Hg2GaTe3I in P21 by ML-r2SCAN+rVV10 => ΔH_f -0.30 eV/atom
SrAl7Ta8C16 in P-1 by ML-r2SCAN meta-GGA => bulk modulus B_0 221 GPa
Nb6B5 (131) in C2/m, No. 12 by ML-BEEF-vdW, on RPBE's structures => ΔE_ads of H* (DFT, BEEF-vdW) -0.97 eV
C24H18CuI8O2 in P-1, No. 2 by ML-r2SCAN+rVV10 => ΔH_f -0.02 eV/atom
Na2S2 in P63/mmc, No. 194 by ML-r2SCAN and r2SCAN+rVV10 => static relative permittivity 6.52
I4/mcm W5Si3(110) on Fm-3m ZrO2(111) by ML-r2SCAN+rVV10 with HSE06 band edges (remark: this method failed a lab check) => electron Schottky barrier 1.35 eV
Ir in Fm-3m, dilute Cr solute by ML-r2SCAN meta-GGA => heat of solution with respect to the pure elemental solute -0.88 eV
Li2Sb2OTeF8 in P4/n, No. 85 by ML-r2SCANh => static relative permittivity 8.0
SrAuGe2 in Cmcm, No. 63 by ML-r2SCAN meta-GGA => G 27.4 GPa
amorphous silicon zirconium oxide (Si0.96Zr0.04O2) by ML-r2SCAN with HSE06's shift (remark: a learned potential made the glass; this method failed a lab check) => predicted Tauc band gap 6.60 eV
Dy3S2Cl5 in Pnma, interstitial F by an ML model of the study of a defect (r2SCAN+rVV10, against HSE06's band edges) (remark: further charges may be stable) => mid-gap defect formation energy in the most favourable chemical-potential limit 1.34 eV
PbCr10O15 in Cmce, No. 64 by ML-r2SCAN+U => CBM effective mass 10.5 m0
TlMnZrF7 in Cmcm by ML-r2SCAN+U and HSE06 => static relative permittivity 15.3
a-Si-Al-O-N (cation ratio Si:Al = 92:8, N/(N+O) = 0.23) by an ML model of a learned potential => ρ 2.48 g/cm³
ε-GaSe(0001) with a Cr2AlC(0001) overlayer, coincidence cell 2 by ML-r2SCAN+rVV10 with HSE06 band edges (remark: this method failed a lab check) => electron Schottky barrier 0.95 eV
Al0.625Ga0.375As0.625P0.375–Al0.9375Ga0.0625As0.8125Sb0.1875 heterointerface, coherently strained to (001)-oriented AlAs by ML-HSE06 with spin–orbit coupling (remark: this method failed a lab check) => CBO (Al0.9375Ga0.0625As0.8125Sb0.1875 − Al0.625Ga0.375As0.625P0.375) -0.02 eV